Surrogate-model predictions

{"formula": "monoclinic ZrO2", "sg": "P21/c", "case": "Al on Zr's site next to interstitial Li", "xc": "ML-predicted HSE06", "remark": "shallow levels aren't counted", "trap level Et − Ev (+/0) [eV]": 0.67}